Rough figures, taken from calculations and perturbed at random

| crystal | space group | case | theory | remark | result |
|---|---|---|---|---|---|
| C | Fd-3m | Si on C's site next to interstitial H | approximate hybrid DFT (HSE06) | - | binding energy (energy released on pairing) for Fermi energy at the conduction band edge -0.33 eV |
| 2H-WS₂ | - | (O_S + v_W) complex | approximate hybrid DFT (HSE06) | O_S–v_W(-3) may not be converged; v_W(-3) may not be converged | binding energy (energy released on pairing) for O_S⁰ + v_W³⁻ ⇌ (O_S-v_W)³⁻ 0.5 eV |
| ZnTe | F-43m | Ga migration by the interstitial mechanism, zinc-blende, charge +1 | approximate hybrid DFT (HSE06) | - | 3D migration energy barrier Em 1.78 eV |
| monoclinic ordered Hf₀.₅Zr₀.₅O₂ | Pc, #7 | (Ta_Hf + Y_Zr) complex, alloy with ordered site occupancy | approximate hybrid DFT (HSE06) | some electrons of Ta_Hf–Y_Zr(-3) may be the host's own | binding energy (energy released on pairing) for Ta_Hf²⁻ + Y_Zr⁻ ⇌ (Ta_Hf-Y_Zr)³⁻ -0.14 eV |
| monoclinic HfO2 | P21/c | Ti on Hf's site next to interstitial Li | approximate hybrid DFT (HSE06) | - | binding energy (energy released on pairing) for neutral pair from neutral constituents 2.73 eV |
| hexagonal AlN | P6₃mc, #186 | diffusion of Al-site Ge via Al vacancies, wurtzite, doubly negative | approximate DFT (r2SCAN) | - | barrier to migration along the (0 0 1) plane 1.95 eV |
| diamond cubic Si | Fd-3m | P on Si's site next to interstitial O | approximate hybrid DFT (HSE06) | - | binding energy (energy released on pairing) for neutral pair from neutral constituents -0.32 eV |
| α-quartz SiO2 | P3221 | Hf on Si's site next to P on Si's site | approximate hybrid DFT (HSE06) | - | binding energy (energy released on pairing) for neutral pair from neutral constituents 0.49 eV |